Typical ML-estimated lattice thermal conductivity of ErNi0.9Pt0.1Sb: 2.69 W/(m K)